Estimates, from a fitted model

Columns: ML-estimated forbidden gap [eV]; ML-estimated shear modulus [GPa]; ML-estimated heat of formation [eV/atom]; ML-estimated Young's modulus E [GPa]
Bi0.24Gd0.76VS4 | 1.3, 22, -1.25, 54
Ag2CaCs2Se9Si3 | 2.3, 11, -0.95, 28.0
W2CrKO6 (Pnma, #62) | 0.70, 80, -2.18, 197
Cs0.8Rb0.2GaS2 | 3.7, 11, -1.29, 28.7
RbTb2AgSe4 | 1.8, 24, -1.67, 61
SmB0.96La0.04Sb2O8 | 3.5, 54, -2.38, 138
Y3Si5N9O0.4S0.6 | 4.0, 90, -1.65, 232
Al0.25Ga0.75Sb | 1.0, 33, -0.24, 79